ML-r2SCAN meta-GGA predicts that Tb₂Co₂Al(001) surface (Immm) has an E_vac − EF of 2.27 eV.

ML-r²SCAN with HSE06 band edges gives RhSi in contact with GaN(0001̄) (remark: this method failed a lab check) a Schottky barrier Φn of 0.52 eV.